Learned estimates of DFT results for materials that may not exist

Calculations on the PbTiO3–LaSc0.25Al0.75O3 heterointerface on a (001) K0.5Ag0.5Ta0.75Sb0.25O3 substrate with an ML model of a dielectric-dependent hybrid with spin–orbit coupling (remark: this method failed a lab check) yield a conduction band lineup (LaAl0.75Sc0.25O3 measured from PbTiO3) of 2.49 eV.
Calculations on amorphous La64Co36 oxynitride with 48% N with ML-r2SCAN+rVV10 (remark: a learned potential made the glass) yield a formation energy per atom (E_form) of -2.13 eV atom⁻¹.